Properties predicted by machine learning for possibly hypothetical materials:

We ran ML-r²SCAN on Ta2CrB2 (space group P4/mbm) and found that its intensity reflection coefficient at 450 nm is 51 %.
When Ag on Mg's site in Sm2MgPdO6 (space group P21/c) is calculated with ML-r2SCAN, against HSE06's band edges (remark: 4f levels left out), the depth of the deepest CTL from the closest band edge is 1.5 eV.